Properties predicted by machine learning for real and hypothetical materials (not simulated directly).

TlYSnTe3 [No. 11] by ML-r2SCAN+rVV10 shifted to the HSE06 gap → n at 589 nm 4.5
CaRuGaSi2 [No. 119] by ML-DFT-r2SCAN → reflectivity at 650 nm 48 %
Sc8TiB7Rh16 [No. 119] by ML-DFT-r2SCAN → density of states at the Fermi energy 0.24 per eV per atom
Y5Bi4As [No. 8] by ML-r2SCAN+rVV10 → root-mean-square Fermi velocity 5.8 ×10⁵ m/s
NaCo2Ag3O10 [No. 155] by ML-DFT-r2SCAN → phonon free energy at 298 K 37 meV per atom
ZrNbCu2Ge4 [No. 99] by ML-DFT-r2SCAN → density of states at the Fermi energy 0.18 per eV per atom
Ta2Ti4Nb12V [No. 123] by ML-DFT-r2SCAN → universal anisotropy index A^U 0.6
Mg2Pt9Sn [No. 123] by ML-DFT-r2SCAN → ρ × λ (worst axis) 14 ×10⁻¹⁶ Ω m²
Pmn21 Cu2CdSiS4(010) on R-3m RbHoSe2(0001) by ML-r2SCAN+rVV10 with HSE06 band edges (remark: 4f levels left out) → conduction band discontinuity ΔEc (positive if higher in Cu2CdSiS4) -2.5 eV
Sc5V3 [P63/mcm] by ML-DFT-r2SCAN → interband contribution to ε2 at 0.5 eV 48
Cu2BeO4 [No. 62] by ML-r2SCAN+U → energy gain of the FM state over the most stable alternative spin configuration -26 meV per magnetic atom
Ca2InAu4Ga3 [No. 115] by ML-DFT-r2SCAN → maximum plasma energy ħω_p 6.1 eV
LaPd6Te2 [No. 107] by ML-DFT-r2SCAN → interband contribution to ε2 at 5 eV 7.4
Cs4BeP2 [R-3m] by ML-r2SCAN+rVV10 → hole eff. mass (ab plane) 1.8 m_0
SrP3 [No. 12] by ML-DFT-r2SCAN → largest phonon band gap 58 1/cm
KEuAsSe3 [No. 14] by ML-DFT-HSE06 → estimated Eg (direct) 1.6 eV